These calculated values have been blurred a little, so none is exact

{"formula": "monoclinic HfO2", "sg": "P21/c", "case": "Ti replacing a Hf atom paired with a H atom at an interstitial site", "xc": "approximate HSE06", "transition level above valence band (-2/-3) [eV]": 5.5}